Calculated results with some random noise added

## monoclinic HfO2, Zr on Hf's site next to interstitial F
approximate HSE06 results
remark: the host may rearrange around Zr_Hf–F_i(0); Zr_Hf–F_i can rearrange into a lower defect
transition level for 0/-1 relative to the VBM: 1.52 eV

## α-Al2O3, single O interstitial directly beside a single O interstitial
approximate HSE06 results
transition level above valence band (+2/+1): 0.97 eV